Estimates, from a fitted model

# ML-estimated melting temperature [K]; ML-estimated thermal conductivity [W/(cm K)]; ML-estimated average atomic volume [Å^3]; ML-estimated Debye temperature [K]; ML-estimated bulk modulus [GPa]
LuTi0.85Tc0.15Br2 | 1300, 0.0120, 25, 190, 36.4
TlTe2I5 | 550, 0.00471, 40, 110, 14.1
Bi2Rh3STe | 1200, 0.057, 21, 190, 89
Sr2CaI6 | 900, 0.0073, 42, 130, 17.2
In2Pd3S2 | 1100, 0.112, 18.3, 220, 87
Sn0.9966Te0.7Se0.3 | 1000, 0.0157, 30, 200, 41.3
Lu26Si9Pd8 | 1600, 0.0297, 22, 230, 86
SnSF8 | 290, 0.0107, 15.3, 170, 10.1